Neither calculated nor measured, every value below is a machine-learned model's estimate of what the named method would find. Some random noise has been added.

Density functional theory with estimated HSE06 puts the binding energy (positive if they attract) (between neutral defects) for the Mo_i-Ni_i associate in cubic yttrium oxide (No. 206) at 1.1 eV.
Within estimated HSE06, the binding energy (positive if they attract) (between neutral defects) for a pair made of Ag in an interstitial position and substitutional Sn in α-germanium comes to 0.3 eV.
With the estimated r2SCAN functional, the dopant segregation energy for CaGe2 on Si (111) with one F atom in an interstitial position at the interface (remark: an idealized interface) works out to -3.02 eV.
If you need the pairing energy (positive if bound) for neutral pair from neutral constituents for molybdenum incorporated on the silicon sublattice complexed with the nickel interstitial in tetragonal ZrSiO4 (I41/amd), estimated HSE06 gives 4.55 eV.
Checked the estimated r2SCAN relaxed separation work (lower of the values for leaving the impurity on the film or on the substrate) for Ru (0001) deposited over F at 2/3 monolayer coverage on andalusite-type Al2SiO5 (001) (remark: not checked against measurements) and got 0.7 J/m².
Question: For the Fe_La–Se_O center in rhombohedral perovskite lanthanum aluminate, what is the Eb (energy cost of separating the pair) for neutral pair from neutral constituents in estimated HSE06? Answer: 1.9 eV.
Note that the estimated HSE06 binding energy for neutral pair from neutral constituents (> 0 is attractive) for Bi on O's site next to interstitial Pt in α-quartz SiO2 (P3221) is 5.64 eV.
Estimated r2SCAN segregation energy (best interface site versus semiconductor bulk, negative values favour pile-up) for a single Cr interstitial placed at the NbCr2 (relaxed from COD 1524739)-on-Si (100) interface (remark: an idealized interface): -3.5 eV.
For Ag at an interstitial site added to a dopant-vacancy complex of composition Si3V in diamond-cubic germanium (Fd-3m, No. 227) (remark: all defects neutral), the binding energy of the added interstitial expected from estimated HSE06 is about 4.21 eV.
Our estimated r2SCAN+rVV10 estimate of the relaxed work of separation (impurity left on the energetically preferred surface) for Cu (111) in contact with Ru-ended caesium chloride-type RuSi (111) across an interface containing N at 8.8 atoms per nm² (remark: this method has passed no lab check, and failed one on pairs that react) is 1.9 J/m².
We consider the TiN (001)/TaN (001) (rock salt type) stack with Si at 7.8 atoms per nm² between the layers (remark: not checked against measurements), for which the estimated r2SCAN interfacial work of separation is 1.3 J/m².
Within estimated r2SCAN+rVV10, the relaxed film-substrate work of separation for an interface holding 7.0 atoms/nm² of H between Au (111) and delafossite-type PdCoO2 (01-12) (remark: this method has passed no lab check, and failed one on pairs that react) comes to about 1.5 J/m².
For a system consisting of the alpha-FeSi2/Ge (100) interface with a single vanadium interstitial (remark: an idealized interface), the estimated r2SCAN segregation energy is -4.1 eV.
For In (101) on Al2O3 (0001) (corundum type) with N at an areal density of 8.9 nm^-2 trapped beneath the film (remark: not checked against measurements), estimated r2SCAN gives the impurity-modified work of separation as 1.0 J/m².
The estimated HSE06 number for the binding energy (positive if they attract) (between neutral defects) of a cobalt–lanthanum defect pair (Co(Ge)–La(Si)) in zinc blende GeSi (modeled as an ordered alloy) is 1.6 eV.
The complex binding energy (energy released on pairing) for neutral pair from neutral constituents that estimated HSE06 assigns to the Sc–S complex (Sc_i–S_O) in corundum (Al2O3) is -0.1 eV.
